Estimated by a model fitted to DFT

When B20 PdGa(100) with a rhombohedral NiS(10-11) overlayer is calculated with ML-r²SCAN+rVV10, the W_sep is 1.74 J/m².